cubic ThSe(100)/Sr3WO6(010) [P2_1/c] junction
functional: ML-r2SCAN+rVV10
remark: this method failed a lab check
ideal work of separation: 1.5 J/m^2